Approximate values from a learned model for real and hypothetical materials:

* triclinic Sr₃Al₆SiNi₂ in #1: ML-r²SCAN plasma frequency 3.09 eV
* amorphous SiO2/HfO2 with an oxide layer of 50% Ba and 50% Ca: ML-r²SCAN (remark: a learned potential made the glass; this method failed a lab check; the HfO2 is largely crystalline) threshold shift -1.181 V
* trigonal RbMgLaCl₆ in #163, Mg_La–La_Mg double antisite, charge: 0: ML-r2SCAN+rVV10 energy to exchange two nearby atoms 0.96 eV
* ZrNiPtMg in F-43m: ML-r²SCAN bulk modulus 147 GPa
* orthorhombic CsMnIrH₆ in #19, (011) facet: ML-r²SCAN surface energy 0.23 J/m²
* cubic Ho₃Ni₆In₂ in #229: ML-r²SCAN formation energy -0.45 eV per atom
* double perovskite LiLa₂TaO₆: ML-r²SCAN shear modulus 56 GPa
* monoclinic SiCa₄Sb in #15, (100) facet: ML-BEEF-vdW, on RPBE's structures adsorption energy of CO by BEEF-vdW -1.30 eV
* amorphous Si₀.₄₂Al₀.₄Ta₀.₁₅Ti₀.₀₃O₁.₈₇₅: an ML model of a learned potential density 3.25 g/cm³
* monoclinic Zn₂SiS₄ in #5: ML-r²SCAN bulk modulus 50.1 GPa
* tetragonal aluminum tantalate in #119: ML-HSE06, on the structure from r2SCAN+U electronic permittivity 3.75
* Bi₂SeS₂ (2L): ML-r2SCAN+rVV10 (remark: this method failed a lab check) work of separation 0.273 J/m²
* tetragonal La₂Y₂Bi₂SO₈ in #123, (110) facet: ML-r²SCAN ionization potential 4.45 eV
* amorphous WSiOxNy (W:Si = 51:49, O:N = 61:39): ML-r²SCAN (remark: a learned potential made the glass) formation energy -1.87 eV/atom
* rhombohedral K₃In₃ZrS₈ in #166: ML-r2SCAN+rVV10 hole mass 1.14 m_e
* Sr3Tm2UN6 in C2/m: ML-r²SCAN hole mass 1.10 m_e